- Ga6V10N(2-1-12) slab [P-31m]: ML-r2SCAN meta-GGA r2SCAN-calculated fluorine adsorption energy ΔE_F -2.3 eV
- amorphous SiO2/HfO2 with a mixed-oxide dipole layer (75% U, 25% Sc): ML-r2SCAN meta-GGA (remark: a learned potential made the glass; this method failed a lab check; the HfO2 is largely crystalline) ΔVth -0.18 V
- YPt3 in contact with 4H-SiC (0001): ML-r2SCAN with HSE06 band edges (remark: this method failed a lab check) Schottky barrier to the conduction band 1.6 eV
- BeZr2Hf2Y2B11 [Pm]: ML-r2SCAN meta-GGA predicted band-gap energy 0.0 eV
- VU4Cs3P12O44 [P312]: ML-HSE06 hybrid DFT predicted band-gap energy 3.0 eV
- Rh2Cu2Tl2SeO7 [P1]: ML-r2SCAN meta-GGA effective mass of holes 3 m₀
- PbNa2Br4 [Cmmm]: ML-r2SCAN+rVV10 predicted band-gap energy 3.6 eV
- InP/AlAs heterojunction, strained to GaP0.6875Sb0.3125 (001): ML-HSE06 with spin–orbit coupling (remark: this method failed a lab check) conduction band discontinuity ΔEc (positive if higher in the second layer) 0.3 eV
- monolayer PbI2 on Ag(110): ML-r2SCAN+rVV10 unrelaxed W_sep 0.4 J/m^2
- Ni4Be8Ge [I4/m], Ni and Be on each other's sites, charge: 0: ML-r2SCAN meta-GGA formation energy of a close antisite pair 0.7 eV
- ZnMg3Te4 [I-42m]: ML-r2SCAN meta-GGA optical dielectric constant 5.6
- Ta2SnMg2O8 [C2/c]: ML-r2SCAN meta-GGA static dielectric constant 31